Estimates for ideal, clean interfaces

Compound; Method; Remark; Work of separation [J/m^2]
P63/mmc Sr(10-11) on I4/mcm Fe2B(101); ML-estimated r2SCAN+rVV10; -; 2.1
Ru(0001) on KBr(001) (rock salt structure); ML-estimated r2SCAN+rVV10; this method failed a lab check: a work of adhesion's change between two substrates; 0.6
body-centered tetragonal In(001) with an AuCu3-type TmIn₃(111) overlayer; ML-estimated r2SCAN+rVV10; -; 1.3
CuZn(110)/Si₂N₂O(110) (sinoite structure); ML-estimated r2SCAN+rVV10; this method failed its lab check; 1.7
Fm-3m Li2Se(110) on P4mm BaTiO3(100); ML-estimated r2SCAN+rVV10; -; 1
tetragonal NbPd₃(001) with a C15 NdPt₂(111) overlayer; ML-estimated r2SCAN+rVV10; -; 3.7
cubic MgAu(110) with a β′-NbRu(111) overlayer; ML-estimated r2SCAN+rVV10; -; 3.1
Pnma TiSi(001) on P63mc ZnO(10-10); ML-estimated r2SCAN+rVV10; this method failed a lab check: work of separation; 1.8
marcasite-type CuSe₂(001) with an orthorhombic CoGe₂(111) overlayer; ML-estimated r2SCAN+rVV10; -; 1.4
cubic CsPbCl₃(100) with a tetragonal Mo₂B(211) overlayer; ML-estimated r2SCAN+rVV10; this method failed a lab check: work of separation; 1.3
cubic PbSe(100) with a C15 MgCu₂(100) overlayer; ML-estimated r2SCAN+rVV10; this method failed a lab check: work of separation; 1.2
orthorhombic BaTiO₃(010) with a γ-AgI(110) overlayer; ML-estimated r2SCAN+rVV10; -; 0.4